formula	symmetry	method	surface energy [J/m2]
Co4V12Al2Si3Ge3(012)	#2	ML-DFT (r2SCAN)	2.35